1. Ni4HfMg (#216), (210) face: ML-r2SCAN meta-GGA work function Φ 4.19 eV